# Properties predicted by machine learning

formula, functional, remark, formation energy [eV/atom]
amorphous Co0.64Si0.27P0.09, ML-r2SCAN, a learned potential made the glass, -0.2